Surrogate-model predictions

Q: What does estimated HSE06 give for a nearest-neighbor pair of a Ni_i interstitial and S substituting for Ge in germanium?
A: The complex binding energy with E_F at the valence band's top is 0.1 eV.

Task: estimate the surrogate HSE06 result for an extra N atom between lattice sites directly beside the H interstitial in zinc-blende ZnS (F-43m) (remark: shallow levels aren't counted).
Answer: +2/+1 transition level relative to the CBM (downward) 3.29 eV

Q: What does ML-estimated HSE06 give for a complex of one Be atom in an interstitial position and Sr substituting for Al at nearest-neighbour separation in corundum (Al2O3)?
A: The neutral binding energy is 4.84 eV.

Q: What does ML-predicted HSE06 give for a C atom occupying an O site paired with N in place of one O atom in β-Ga2O3?
A: The pair binding energy (C_O(+4) + N_O(+1) → C_O–N_O(+5)) is 0.79 eV.

Task: estimate the ML-estimated r2SCAN result for interstitially diffusing Sr in charge state +2 in BeO (P63mc) (wurtzite).
Answer: migration energy 1.69 eV

Task: estimate the surrogate HSE06 result for Au_i in charge state +1 in GaSb (F-43m) (zinc-blende).
Answer: migration enthalpy 0.32 eV

Task: estimate the ML-predicted HSE06 result for a nearest-neighbor pair of a C_i interstitial and Si on the C site in C (Fd-3m).
Answer: binding energy with the Fermi level at mid-gap 1.21 eV

Task: estimate the ML-predicted HSE06 result for Be at a site normally held by Ga as a nearest neighbour of one Ti atom in place of a host In atom in CuAu-I ordered InGaAs2 (an ordered alloy).
Answer: binding energy at E_F = the conduction band's bottom 0.23 eV

Q: What does surrogate HSE06 give for the nearest-neighbour configuration of F at an interstitial site and the Si vacancy in α-quartz SiO2 (remark: shallow levels aren't counted)?
A: The position of the -3/-5 level above the VBM is 6.27 eV.

Q: What does ML-estimated HSE06 give for a complex of sodium replacing an indium atom and a missing indium atom in bixbyite In2O3 (Ia-3) (remark: shallow levels aren't counted)?
A: The transition level for +2/+1 relative to the VBM is 0.18 eV.

Task: estimate the surrogate HSE06 result for an In atom occupying an Al site paired with an extra, interstitial Na atom in rhombohedral perovskite LaAlO3 (remark: shallow levels aren't counted).
Answer: +2/+1 ionization level above the VBM 0.11 eV

Task: estimate the ML-predicted HSE06 result for beryllium on the tin site paired with a vacant oxygen site in rutile SnO2 (P42/mnm).
Answer: neutral complex dissociation energy 5.27 eV

Q: What does surrogate HSE06 give for the As_Hf-W_Hf complex in monoclinic HfO2 (P21/c) (remark: shallow levels aren't counted)?
A: The location of ε(-1/-3) above the valence band edge is 4.71 eV.

Task: estimate the estimated HSE06 result for an extra Cu atom between lattice sites paired with W at a site normally held by Ga at nearest-neighbour distance in wurtzite GaN (P63mc).
Answer: binding energy (positive if they attract) (between neutral defects) 1.33 eV

Q: What does surrogate HSE06 give for a nearest-neighbor pair of interstitial Cr and Sb replacing a Si atom in c-Si (remark: shallow levels aren't counted)?
A: The +2/+1 level relative to the VBM is 0.7 eV.

Q: What does ML-predicted r2SCAN give for Fe_i with charge +1 in Y3Al5O12 (Ia-3d) (garnet)?
A: The rate-limiting migration barrier is 0.48 eV.